Machine-learning estimates, not calculations

monoclinic HfO2 (space group P21/c), Mo on Hf's site next to Si on Hf's site
functional: ML-DFT-HSE06
pair binding energy for (Mo_{Hf}–Si_{Hf})^{+1} from Mo_{Hf}^{+1} + Si_{Hf}^{0} (positive if bound): 0.36 eV

wurtzite AlN, defect pair of chlorine substituting for nitrogen and iron substituting for aluminum
functional: ML-DFT-HSE06
pair binding energy for (Cl_{N}–Fe_{Al})^{+2} from Cl_{N}^{+2} + Fe_{Al}^{0} (positive if bound): 0.23 eV

bixbyite In2O3 (space group Ia-3), S on O's site next to Si on O's site
functional: surrogate DFT-HSE06
pair binding energy for neutral pair from neutral constituents (positive if bound): 0.97 eV

4H-SiC (space group P63mc), Cd on C's site next to S on C's site
functional: estimated DFT-HSE06
pair binding energy for (Cd_{C}–S_{C})^{+2} from Cd_{C}^{0} + S_{C}^{+2} (positive if bound): 0.43 eV

zinc-blende GaSb (space group F-43m, cubic), defect pair of copper substituting for gallium and fluorine substituting for antimony
functional: ML-predicted DFT-HSE06
pair binding energy for (Cu_{Ga}–F_{Sb})^{0} from Cu_{Ga}^{-2} + F_{Sb}^{+2} (positive if bound): 1.41 eV

monoclinic ZrO2 (space group P21/c), Hf on Zr's site next to Te on O's site
functional: ML-estimated DFT-HSE06
pair binding energy for (Hf_{Zr}–Te_{O})^{-2} from Hf_{Zr}^{0} + Te_{O}^{-2} (positive if bound): 0.26 eV

C (space group Fd-3m, cubic), defect pair of oxygen at a substitutional site and potassium in an interstitial position
functional: estimated DFT-HSE06
pair binding energy for (O_{C}–K_{i})^{-1} from O_{C}^{-2} + K_{i}^{+1} (positive if bound): 5.13 eV

monoclinic Ga2O3, defect pair of aluminum substituting for gallium and molybdenum substituting for gallium
functional: estimated DFT-HSE06
pair binding energy for (Al_{Ga}–Mo_{Ga})^{0} from Al_{Ga}^{0} + Mo_{Ga}^{0} (positive if bound): -0.01 eV